Machine-learning estimates, not calculations

compound, space group, case, functional, remark, result
4H-SiC, -, Ga_C-O_C pair, ML-estimated HSE06, shallow levels aren't counted, thermodynamic +2/+1 level above the valence band 0.34 eV
monoclinic HfO2, P21/c, In substituting for Hf directly beside one Br atom in place of a host O atom, ML-HSE06, -, complex binding energy with E_F at the conduction band's bottom 0.73 eV
β-Ga2O3, -, Li occupying one Ga site immediately neighbouring one Na atom in an interstitial position, ML-HSE06, -, E_B (neutral) 3.95 eV
bixbyite In2O3, -, nearest-neighbor pair of a Te_O substitution and a magnesium atom occupying an indium site, estimated HSE06, shallow levels aren't counted, distance of the +1/-1 level below the conduction band 0.64 eV
β-Si3N4, P63/m, one Al atom in place of a host Si atom immediately neighbouring the Ca-on-Si substitution, estimated HSE06, -, binding energy with the Fermi level at mid-gap -1.31 eV
anatase TiO2, -, beryllium atom occupying a titanium site paired with a sodium atom at an interstitial site, ML-estimated HSE06, -, defect-pair binding energy for Be_Ti(+1) + Na_i(+1) → Be_Ti–Na_i(+2) 0.54 eV
alpha-Al2O3, R-3c, P on the Al sublattice adjacent to Y on the Al sublattice, estimated HSE06, shallow levels aren't counted, 0/-2 charge-state transition energy above the VBM 6.04 eV
diamond cubic Si, -, Al on Si's site next to F on Si's site, ML-predicted HSE06, shallow levels aren't counted, ε(0/-1) referenced to the valence band edge 1.12 eV
HfZrO4, Pc, "Sr on Hf's site next to W on Hf's site, an ordered alloy", ML-predicted HSE06, shallow levels aren't counted, transition level above valence band (+2/0) 0.9 eV
ZrO2, P21/c, "Pd_int, q = +4, monoclinic", estimated r2SCAN, -, migration enthalpy 3.15 eV
α-quartz SiO2, -, Cr interstitial next to a Na atom at an interstitial site, surrogate HSE06, shallow levels aren't counted, transition level above valence band (+3/+2) 1.67 eV
wurtzite AlN, -, selenium replacing a nitrogen atom next to a Ti_Al substitution, surrogate HSE06, -, "energy lowering upon pairing, Se_N(+1) + Ti_Al(+1) → Se_N–Ti_Al(+2) -0.43 eV"
alpha-GaN, -, defect pair of germanium substituting for gallium and an interstitial vanadium atom, estimated DFT-HSE06, -, binding energy (positive if they attract) (Fermi level at the conduction band's bottom) 0.31 eV
MgO, Fm-3m, "N in interstitial configuration with charge 0, rock-salt", estimated r2SCAN, -, long-range migration barrier 1.63 eV
C, Fd-3m, nearest-neighbor pair of substitutional beryllium on the carbon sublattice and beryllium on the carbon site, ML-predicted HSE06, shallow levels aren't counted, ε(+1/0) above the valence band maximum 0.2 eV
zinc-blende GaAs, -, "phosphorus at a gallium site next to an extra, interstitial manganese atom", estimated HSE06, -, stabilization energy of the pair in P_Ga(+1) + Mn_i(0) → P_Ga–Mn_i(+1) 0.88 eV